ML estimates for possibly hypothetical materials (not simulated directly).

Calculations on monoclinic Hf$_2$Zr$_7$Rh$_2$ (space group No. 12) with ML-r2SCAN meta-GGA yield a density of states at the Fermi energy of 1.00 per eV per atom.
Calculations on monoclinic Ga$_{12}$Mo$_2$Se$_3$S$_4$O$_3$ (space group No. 10) with ML-r2SCAN meta-GGA yield an interband imaginary permittivity ε″ at 1.5 eV of 5.63.
With ML-r2SCAN meta-GGA, we obtain for C6H6AgClO4 (space group Cmcm) a compressional wave velocity of 3.70 km/s.
Calculations on orthorhombic Na$_4$Ag$_2$B$_2$As$_3$P (space group No. 67) with ML-r2SCAN meta-GGA yield a Debye characteristic temperature of 266 K.
With ML-r2SCAN meta-GGA, we obtain for orthorhombic Y$_2$IrPtSi$_4$ (space group No. 38) a mean acoustic wave velocity of 2.85 km/s.
Calculations on the Cu(111)/ilmenite-structured ZnTiO$_3$(10$\bar{1}$4) interface with ML-r²SCAN+rVV10 (remark: this method failed a lab check) yield an effective work of adhesion min(W$_{sep}$, 2γ_metal) of 1.07 J m-2.
Calculations on triclinic Sr$_2$WN$_3$ (space group No. 2) (at 300 K) with ML-r2SCAN meta-GGA yield an isochoric heat capacity Cv of 1.92 MJ/(m³ K).
With ML-r2SCAN meta-GGA, we obtain for monoclinic Sb$_2$H$_3$O$_8$ (space group No. 14) an elastic tensor component C$_{44}$ of 38.5 GPa.